Formula; Symmetry; Case; Functional; Remark; Result
orthorhombic C₁₀H₁₀N₄O₆; Fdd2, no. 43; (100) surface, from the bulk band edges; ML-r²SCAN; -; ionization potential 6.26 eV
orthorhombic Rh₃Ru₃ScY; C222, no. 21; (010) surface; ML-r²SCAN; -; surface energy 1.99 J/m²
Cu3Au-type VIr₃ (100) on orthorhombic AlGaN₂ (010) [wurtzite (10-10)]; -; -; ML-r2SCAN+rVV10 with HSE06 band edges; this method failed a lab check; electron barrier 2.03 eV
monoclinic Ag₂LiSbSe₄; Cm, no. 8; -; ML-r2SCAN+rVV10; -; hole mass 0.70 m_e
melt-quenched amorphous Zr₀.₆₂Ti₀.₂₃La₀.₁₅Ox; -; -; ML-r2SCAN with HSE06's shift; "a learned potential made the glass; this method failed a lab check"; predicted Tauc gap 4.50 eV
melt-quenched amorphous Mg₀.₅₂Al₀.₃₉Ge₀.₀₉Ox; -; -; ML-r²SCAN; a learned potential made the glass; formation energy -2.87 eV/atom
film of monoclinic Pd₇Se₂ (001) on half-Heusler NbFeSb (100); -; -; ML-r2SCAN+rVV10; this method failed a lab check; work of separation 3.19 J/m²
tetragonal ZnKAs; P4/nmm, no. 129; -; ML-r²SCAN; without LO-TO splitting; highest zone-center phonon frequency 207 cm⁻¹
film of α-NdB₃O₆ (101̄) on t-ZrO₂ (001), coincidence cell 2; -; -; ML-r2SCAN+rVV10 with HSE06 band edges; 4f levels left out; valence offset (film less substrate) 0.75 eV
monoclinic Zr₂Re₁₅Si₁₈Ni₃B₂₇Ru₁₀; C2, no. 5; -; ML-r²SCAN; -; formation energy -0.40 eV per atom
orthorhombic Zn₂YC₂O₆F₃; Pbcn, no. 60; -; ML-HSE06; -; electronic permittivity 2.70
monoclinic SnTiO₄; P2/m, no. 10; -; ML-r²SCAN; -; static dielectric constant 56.9
SrZrₓTi₁₋ₓO₃ (x = 0.75)/PbHfO₃, coherently strained to (001)-oriented SrSnO₃; -; -; an ML model of a dielectric-dependent hybrid + spin-orbit coupling; this method failed a lab check; hole barrier from the first layer into the second -1.11 eV
cubic In₂Sc₆B; Fm3̄m, no. 225; (110) surface; ML-r²SCAN; -; work function 3.35 eV
rhombohedral silver thioantimonite; R3c, no. 161; -; ML-r²SCAN; -; electronic permittivity by r2SCAN 8.2
monoclinic Ta₃LuO₉; P2₁/m, no. 11; H interstitial (Hᵢ); an ML model of the study of a defect (r2SCAN, against HSE06's band edges); further charges may be stable; defect's formation energy in mid-gap, under the growth that favours it -0.22 eV
amorphous Al81C12Ta7 oxide; -; -; ML-r²SCAN; a learned potential made the glass; static dielectric constant 8.7
orthorhombic scandium tantalate; Pnc2, no. 30; missing O atom (v_O); ML-HSE06; further charges may be stable; transition level above valence band (+1/0) 4.30 eV
PtSr on amorphous HfO2 with 2 O/nm² between them; -; -; ML-r²SCAN; "a learned potential made the glass; this method failed a lab check"; effective work function 3.67 eV
Ba2MnBi2O8(OH); P21/m; -; ML-HSE06; -; electronic permittivity 4.30
tetragonal barium hafnium sulfide; P4/mbm, no. 127; neutral missing S atom (v_S), S-rich; ML-r2SCAN+rVV10; -; formation energy 3.11 eV
Zn(0001) on NbO(110) (niobium monoxide structure); -; -; ML-r2SCAN+rVV10; this method failed a lab check; work of separation 2.33 J/m²
trigonal YK₃As₂O₆; P3̄m1, no. 164; -; ML-r²SCAN; -; formation energy -2.20 eV per atom
bcc tantalum; -; dilute-limit Cu incorporation; ML-r²SCAN; -; heat of solution from its element 0.69 eV
cubic Sn₁₂Pt₄Sr; Im3̄, no. 204; -; ML-r²SCAN; -; plasma frequency 3.26 eV
melt-quenched amorphous In–Se–S (15 at.% In, 51 at.% Se and 34 at.% S); -; -; ML-r2SCAN+rVV10; a learned potential made the glass; Young's modulus 18.0 GPa
orthorhombic SrMgCoNb₂O₈; P2₁2₁2₁, no. 19; -; ML-PBEsol+U; -; static dielectric constant 24.0
orthorhombic NiVTaB₂; Imm2, no. 44; (051) surface; ML-r²SCAN; -; work function 4.51 eV
orthorhombic FeHfN₃; Cmcm, no. 63; -; ML-r²SCAN; -; formation energy -0.64 eV per atom
tetragonal ZnHgS₂; P4̄m2, no. 115; -; ML-r²SCAN; -; electronic permittivity by r2SCAN 7.11
2L-TlSe; -; -; ML-r2SCAN+rVV10; this method failed a lab check; work of separation 0.350 J/m²
melt-quenched amorphous As–Te–Se (9 at.% As, 16 at.% Te and 75 at.% Se); -; -; ML-r2SCAN+rVV10; a learned potential made the glass; density 4.57 g/cm³